formula, space group, theory, hydrostatic bulk modulus [GPa]
C16H26Cu2Al4O12, P-1, ML-r2SCAN+rVV10, 18
Hf2GaAl, P4/mmm, ML-r2SCAN, 123